Estimated by a model fitted to DFT

crystal, method, remark, work of separation [J/m²]
fcc Al(111)/trigonal Pr2O2Se(01-11), ML-r2SCAN+rVV10, this method failed a lab check: work of separation, 0.94
hexagonal TaSi2(10-10)/orthorhombic Ca3SiO(100), ML-r2SCAN+rVV10, this method failed a lab check: work of separation, 2.3
cubic SrPd2(110)/monoclinic Sr2Ru3O10(10-1), ML-r2SCAN+rVV10, -, 2.8
chalcopyrite CuBS2(101)/antifluorite K2S(110), ML-r2SCAN+rVV10, -, 0.86
cubic AgCl(100)/tetragonal LaCuOSe(101), ML-r2SCAN+rVV10, -, 0.91
hexagonal LaGa2(10-11)/orthorhombic Rh2S3(100), ML-r2SCAN+rVV10, this method failed a lab check: work of separation, 2.04
hexagonal TaB2(10-11)/1T-PdTe2(0001), ML-r2SCAN+rVV10, -, 1.1
I41/a ZrGeO4(001) on Immm K2PtS2(001), ML-r2SCAN+rVV10, -, 0.59
cubic Nb3Sn(111)/B2 HoMg(100), ML-r2SCAN+rVV10, -, 2.91
CsCl-type TbZn(100)/hexagonal MgB2(10-10), ML-r2SCAN+rVV10, -, 3.71
Cu3Au(111) coating on N-terminated Ti3AlN(111), ML-r2SCAN+rVV10, "this method has passed no lab check, and failed one on pairs that react", 2.48
Ta(110) on ScN(001) (rock salt structure), ML-r2SCAN+rVV10, this method failed its lab check, 2.34